formula & space group & method & modulus of rigidity (G) [GPa] \\
\hline
CH4LiN3 & P21/c & ML-r2SCAN+rVV10 & 17 \\